Calculated results with some random noise added

compound & symmetry & case & theory & remark & result \\
\hline
wurtzite AlN & - & nearest-neighbour configuration of Hf substituting for Al and Y occupying one Al site & approximate HSE06 & - & binding energy for Hf_Al(0) + Y_Al(0) → Hf_Al–Y_Al(0) 0.48 eV \\
SnO & P4/nmm & Br migration by the interstitial mechanism, tetragonal, charge +1 & approximate HSE06 & - & migration enthalpy (within the (0 0 1) plane) 1.06 eV \\
BN & F-43m & carbon atom occupying a boron site paired with silicon at a boron site & approximate HSE06 & - & E_B (neutral) 2.81 eV \\
quartz-type GeO2 & - & diffusing Mn interstitials in the +2 charge state, unpaired electrons: 5 & approximate r2SCAN & - & kinetic barrier to long-range diffusion (along [0 0 1]) 0.01 eV \\
β-Si3N4 & - & Mg_Si-O_N complex & approximate HSE06 & - & transition level above valence band (0/-1) 0.5 eV \\
HfZrO4 & Pc & Ta-on-Hf substitution adjacent to one Sr atom in place of a host Hf atom, an ordered alloy & approximate HSE06 & some electrons of Sr_Hf–Ta_Hf(-5) may be the host's own; Sr_Hf–Ta_Hf(-5) may not be converged; some electrons of Ta_Hf(-3) may be the host's own & energy released by the reaction Sr_Hf(-2) + Ta_Hf(-3) → Sr_Hf–Ta_Hf(-5) -0.7 eV \\
4H-SiC & P63mc & nearest-neighbour pair of Ga occupying one Si site and an extra H atom between lattice sites & approximate HSE06 & - & ε(0/-2) above the valence band maximum 2.76 eV \\
α-quartz SiO2 & P3221 & Hf at a site normally held by Si immediately neighbouring an extra F atom between lattice sites & approximate HSE06 & the host may rearrange around Hf_Si–F_i(0); Hf_Si–F_i can rearrange into a lower defect & depth of the 0/-1 level below the CBM 5.43 eV \\
cubic Sc2O3 & Ia-3 & N on O's site next to N on O's site & approximate HSE06 & - & E_B (neutral) 1.7 eV \\
cubic ZnSe & - & Cl on Se's site next to a vacancy of Zn & approximate HSE06 & the host may rearrange around Cl_Se–v_Zn(+1) & +1/-1 level, VBM-referenced 0.67 eV \\
silicon & - & complex of a carbon atom occupying a silicon site and a carbon atom occupying a silicon site & approximate HSE06 & - & binding energy associated with C_Si(0) + C_Si(0) + 2 e⁻ → C_Si–C_Si(-2) -0.35 eV \\
Ge & Fd-3m & interstitial Ta diffusion, diamond-cubic, charge +1, unpaired electrons: 2 & approximate r2SCAN & - & long-range migration barrier (in all three dimensions) 1.18 eV \\
monoclinic HfO2 & - & N_O-Y_Hf pair & approximate HSE06 & - & neutral binding energy 1.22 eV \\
bixbyite Y2O3 & - & Zn atom occupying an Y site & approximate HSE06 & the host may rearrange around Zn_Y(+1) & location of ε(+1/0) above the valence band edge 0.98 eV \\
Pt & Fm-3m & Re migration by the vacancy mechanism, fcc, on Pt's site, paired with a vacancy of Pt & approximate r2SCAN & - & energy barrier for diffusion (excluding formation) (in all three dimensions) 2.78 eV \\
wurtzite GaN & P63mc & complex of a Fe atom occupying a Ga site and an extra, interstitial Li atom & approximate HSE06 & - & fixed-charge binding energy for Fe_Ga(-1) + Li_i(+1) → Fe_Ga–Li_i(0) 0.53 eV \\